Within ML-DFT-HSE06, KIrO3 (Pn-3) is found to have a predicted band gap of 0.78 eV.
TiMo2N2 (R-3m) was studied in ML-DFT-r2SCAN, where its energy of formation equals -0.93 eV/atom.
Within ML-DFT-r2SCAN, BaMgAl2Si2 (R-3m) is found to have an energy of formation of -0.24 eV/atom.
Within ML-DFT-r2SCAN, the a-SiO2/crystalline MoNbN2 interface (remark: a learned potential made the glass; this method failed a lab check) is found to have an effective work function of 3.65 eV.
Within ML-DFT-r2SCAN, RbNdV4O12 (P-1) is found to have a hole mass of 13.5 m_e.
Within ML-DFT-r2SCAN, the (001) surface of NaMgSi4W2 (P-42m) is found to have an adsorption energy of H by r2SCAN of -0.29 eV.
the SrS2(001) [I4/mcm]/PbSe(111) [Fm-3m] heterojunction was studied in ML-r2SCAN+rVV10 with HSE06 band edges, where its valence offset (film less substrate) equals -1.43 eV.
BiSbTeS2 (Pnma) was studied in ML-DFT-r2SCAN, where its mean electron mass equals 0.29 m_e.